Formula; Space group; Functional; Formation energy [eV/atom]
Sc2CuO4; P63mc; ML-r2SCAN meta-GGA; -2.86
SrCaHf₃Mg₁₈Zn₃; C2/m; ML-r2SCAN meta-GGA; -0.02
RbLa₄Bi₄; P4₂/nmc; ML-r2SCAN+rVV10; -1.05
Au₃Ga; Pmmn; ML-r2SCAN meta-GGA; -0.07